Surrogate-model predictions

When NiSi on Ge(001) is calculated with ML-r2SCAN with HSE06 band edges (remark: this method failed a lab check), the n-type Schottky barrier height is 0.58 eV.